| formula | space group | case | functional | remark | result |
|---|---|---|---|---|---|
| molybdenum triselenide (MoSe3) | P21/c | Mn-on-Mo substitution | an ML model of the study of a defect (r2SCAN, against HSE06's band edges) | further charges may be stable | defect formation energy for a midgap Fermi level, minimized over the allowed atomic chemical potentials 1.01 eV |
| germanium disulfide (GeS2) | P-3m1 | Ga-on-Ge substitution, at the allowed chemical potentials that minimize its formation energy | ML-r2SCAN+rVV10 with HSE06 band edges | further charges may be stable | defect formation enthalpy with the Fermi energy at midgap 0.83 eV |
| RbSbS2 | P-1 | P-on-S substitution, at the allowed chemical potentials that minimize its formation energy | ML-r2SCAN+rVV10 with HSE06 band edges | further charges may be stable | defect formation enthalpy with the Fermi energy at midgap 1.33 eV |
| SrPbSIF | P4/nmm | H interstitial | an ML model of the study of a defect (r2SCAN, against HSE06's band edges) | further charges may be stable | defect formation energy for a midgap Fermi level, minimized over the allowed atomic chemical potentials 1.54 eV |
| MgCd2V2O8 | P21/c | O vacancy, in the growth that favours it most | ML-r2SCAN with HSE06 band edges | further charges may be stable | defect formation enthalpy with the Fermi energy at midgap 0.55 eV |
| Li3Ba3CuZnGe2SiS12 | P1 | Cl on S's site | an ML model of the study of a defect (r2SCAN, against HSE06's band edges, with one trapped carrier's self-interaction removed) | further charges may be stable | defect formation energy for a midgap Fermi level, minimized over the allowed atomic chemical potentials 1.24 eV |
| Sr3Al3Ge2SbO14 | P321 | Sc-on-Ge substitution, at the allowed chemical potentials that minimize its formation energy | ML-r2SCAN with HSE06 band edges | further charges may be stable | defect formation enthalpy with the Fermi energy at midgap 1.30 eV |
| BaSnS3 | Pnma | vanadium-on-Sn substitution, at the allowed chemical potentials that minimize its formation energy | ML-r2SCAN+rVV10 with HSE06 band edges | further charges may be stable | defect formation enthalpy with the Fermi energy at midgap 0.56 eV |